Output of a DFT surrogate for real and hypothetical materials (not simulated directly):

At the ML-DFT-r2SCAN level, the strontium indium ruthenium oxide Sr$_{2}$InRuO$_{6}$ (space group #14) shows a G-modulus of 71 GPa. At the ML-DFT-r2SCAN level, intermetallic Ce$_{3}$NiSn (space group #12) shows a ħω_p of 1.44 eV. According to ML-r2SCAN+rVV10 with HSE06 band edges, P63/mmc PtSn(10-10) on C2/c CaAl4O7(110) (remark: this method failed a lab check) has an electron injection barrier of 2.38 eV. According to ML-DFT-r2SCAN, Ca2Rb3NbO6 (space group C2/m) has a high-frequency dielectric constant of 3.59. At the ML-r2SCAN+rVV10 level, a (160)-oriented surface of ordered AlAs$_{0.5}$P$_{0.5}$ (space group #26) (from the bulk band edges) shows an ionization energy of 5.73 eV. At the ML-RPBE level, a (100)-oriented surface of intermetallic Sr$_{3}$Rh$_{4}$Ga$_{4}$ (space group #217) shows a S adsorption energy (RPBE) of -2.36 eV. According to ML-r2SCAN+rVV10, glassy In$_{0.33}$Ti$_{0.25}$Se$_{0.42}$ (remark: a learned potential made the glass) has a formation energy of -0.58 eV/atom. According to ML-r2SCAN+rVV10, W$_{3}$Te$_{2}$S$_{4}$ (space group #15) has a predicted band-gap energy of 0.79 eV. According to ML-DFT-r2SCAN, the Au–Y antisite pair in Y$_{5}$InSi$_{3}$Au$_{4}$ (space group #92) (charge: 0) has an energy required to interchange two atoms on nearby lattice sites of 2.79 eV. According to ML-DFT-r2SCAN, a TaV gate electrode on amorphous Al$_{2}$O$_{3}$ (remark: a learned potential made the glass) has an unrelaxed work of separation of 3.13 J m-2. At the ML-r2SCAN with HSE06 band edges level, TiIr on InP(001) (remark: this method failed a lab check) shows an electron injection barrier of 0.26 eV. At the ML-DFT-HSE06 level, the sodium strontium gallium fluoride NaSrGaF$_{6}$ (space group #163) shows a predicted band-gap energy of 8.71 eV. At the ML-r2SCAN+rVV10 level, glassy Sb$_{0.19}$Te$_{0.13}$Se$_{0.68}$ (remark: a learned potential made the glass) shows a formation energy of -0.02 eV/atom. At the ML-DFT-r2SCAN level, the (001) surface of LiBa3Mg (space group Pmc21) shows a γ$_{surf}$ of 0.33 J m-2. At the ML-DFT-r2SCAN level, ZnScNb2N5 (space group R-3m) shows a ħω_p of 1.87 eV. According to ML-DFT-r2SCAN, KO6Ti3 (space group C2/m) has an incompressibility of 85 GPa. According to ML-DFT-r2SCAN, the lithium praseodymium oxide Li$_{5}$PrO$_{4}$ (space group #14) has a r2SCAN electronic dielectric constant of 3.41. At the ML-DFT-r2SCAN level, the (010) surface of In2Os2WO13 (space group P-1) shows a γ$_{surf}$ of 0.31 J m-2. At the ML-r2SCAN+rVV10 level, SrBaMgP2 (space group Cmc21) (remark: without LO-TO splitting) shows a highest Γ-point phonon frequency of 317 1/cm. According to ML-DFT-r2SCAN, the lithium chromium selenide LiCrSe$_{2}$ (space group #164) (temp. 300 K) has a lattice thermal conductivity κ$_{pure}$ of isotopically pure material of 6.6 W/m-K. At the ML-r2SCAN+rVV10 level, Mg(ClO$_{4}$)$_{2}$ (space group #148) (temp. 300 K) shows a lattice thermal conductivity κ$_{pure}$ of isotopically pure material of 2.56 W/m-K. According to ML-RPBE, the (0001) surface of Ba7Hf7SnTe7Mo3 (space group P3m1) has a Cl adsorption energy (RPBE) of -2.45 eV. According to ML-DFT-r2SCAN, the barium magnesium phosphide BaMg$_{2}$P$_{2}$ (space group #164) has an average LTC at 300 K excluding isotope scattering, from r2SCAN Boltzmann transport calculations of 6.7 W/m-K. According to ML-DFT-r2SCAN, the (0001) surface of LiNbF6 (space group R-3) (from the bulk band edges) has an ionization energy of 10.97 eV.